Estimated by a model fitted to DFT

When CuBr(100) with a Cu₂CdSnTe₄(001) overlayer is calculated with surrogate r2SCAN+rVV10, the work of separation is 0.37 J/m².
When P4/nmm ZrSiS(001) on I4/mmm TiGa3(001) is calculated with surrogate r2SCAN+rVV10, the work of separation is 1.33 J/m².
We ran surrogate r2SCAN+rVV10 on P6/mmm YGa2(0001) on Fd-3m HfMo2(100) and found that its work of separation is 3.58 J/m².
When NaMgAs(001) with a BeO(101̄0) overlayer is calculated with surrogate r2SCAN+rVV10, the work of separation is 0.79 J/m².
We ran surrogate r2SCAN+rVV10 on PdGa(100) with an YGa₂(112̄0) overlayer and found that its work of separation is 2.29 J/m².
We ran surrogate r2SCAN+rVV10 on SrAgP(101̄4) with a LaOF(001) overlayer and found that its work of separation is 1.25 J/m².
When NiAl(110) on TiAl-ended Ti3AlN(001) (antiperovskite structure) is calculated with surrogate r2SCAN+rVV10 (remark: this method has passed no lab check, and failed one on pairs that react), the work of separation is 3.01 J/m².
We ran surrogate r2SCAN+rVV10 on RuP₂(101) with a HfGe₂(010) overlayer (remark: this method failed a lab check: work of separation) and found that its work of separation is 3.13 J/m².